Surrogate-model predictions

HfO2 [Pca21], S on O's site next to Te on O's site by estimated HSE06 → binding energy (positive if they attract) (S_O(+2) + Te_O(+2) → S_O–Te_O(+4)) 0.98 eV